Approximate values from a learned model for possibly hypothetical materials

Formula; Symmetry; Theory; Rms Fermi velocity [×10⁵ m/s]
YAl2Ga; #71; ML-r2SCAN; 7.89
Ca2Zn10Ga3Cu; #127; ML-r2SCAN; 8.2
Rh3NCu; #166; ML-r2SCAN; 3.60
SrCa5Ag6; #71; ML-r2SCAN; 6.13
HfRuPtGa; #216; ML-r2SCAN; 4.80
Ti2ZnCoTc2W8; #157; ML-r2SCAN; 3.45
GdMoSi; #129; ML-r2SCAN; 4.68
Ca2ZnGa4Si3Ni15Ru; #139; ML-r2SCAN; 2.80
Ca2Pd2Ag; #15; ML-r2SCAN; 6.50
Cu3Co; #63; ML-r2SCAN; 4.78
HoTi3C2S2; P3m1; ML-r2SCAN; 3.44
Cu2Ge3SbPtCl2; #123; ML-r2SCAN; 5.58